Machine-learning estimates, not calculations

crystalline InGaZnO4, with Ga and Zn ordered in rows, Re on In's site next to Sc on Ga's site
functional: ML-HSE06
remark: shallow levels aren't counted
E_C − ε(+1/0): 0.07 eV

monoclinic HfO2, B on the Hf site beside an Ag_Hf substitution
functional: ML-HSE06
remark: shallow levels aren't counted
distance of the -1/-2 level below the conduction band: 4.32 eV

θ-Al2O3, In on the Al sublattice and one Ca atom in place of a host Al atom on neighbouring sites
functional: ML-predicted HSE06
remark: shallow levels aren't counted
+1/0 thermodynamic level below the CBM: 6.13 eV

wurtzite GaN, interstitial Ga as a nearest neighbour of interstitial Ga
functional: ML-HSE06
remark: shallow levels aren't counted
charge transition level (+5/+4) below the conduction band minimum: 2.36 eV

beta-Ga2O3 in C2/m, In_Ga-P_Ga complex
functional: ML-HSE06
remark: shallow levels aren't counted
transition level below conduction band (+2/0): 0.51 eV